Machine-learning estimates for possibly hypothetical materials (not simulated directly):

sodium bismuth sulfide (NaBiS₂) (space group No. 194) by ML-DFT (r2SCAN) → high-frequency relative permittivity 7.68
CaTiSb₂O₈ (space group No. 65) by ML-DFT (r2SCAN) → electronic contribution to the dielectric constant from r2SCAN 4.57
RbTl₃Si₂Te₄ (space group No. 155) by ML-hybrid DFT (HSE06) → high-frequency relative permittivity 8.3
strontium orthosilicate (Sr₂SiO₄) (space group No. 148) by ML-DFT (r2SCAN) → electronic contribution to the dielectric constant from r2SCAN 2.82
MnHCO₃ (space group No. 14) by ML-HSE06, on the structure from r²SCAN+U → high-frequency relative permittivity 2.86
Ca₅MgO₆ (space group No. 12) by ML-DFT (r2SCAN) → electronic contribution to the dielectric constant from r2SCAN 3.49
AuTiF₆ (space group No. 2) by ML-r²SCAN+rVV10 and HSE06 → high-frequency relative permittivity 2.86
RaGe₄O₉ (space group No. 33) by ML-DFT (r2SCAN) → high-frequency relative permittivity 3.22